Rough figures, taken from calculations and perturbed at random

Calculations on Cl in interstitial configuration with charge -1 in wurtzite GaN with approximate r2SCAN yield an activation energy for migration (within the (0 0 1) plane) of 0.85 eV.